At the ML-r2SCAN level, KCd(BrO2)3 in R3 shows a thin-film piezo coefficient e31f (max.) of 0.327 C/m2. At the ML-r2SCAN level, monoclinic CaTi3AgW2O9 in C2/m shows a volume of 12.1 Å³/atom. At the ML-r2SCAN+U shifted to the HSE06 gap level, tetragonal VZn6Cr3As3O19 in I-4c2 shows an optical constant n at 589 nm of 2.02. According to ML-r2SCAN, orthorhombic Ca18La2Al5Sn3 intermetallic in Ibam has a hyperbolic spectral bandwidth Δ(ħω) of 0.000 eV.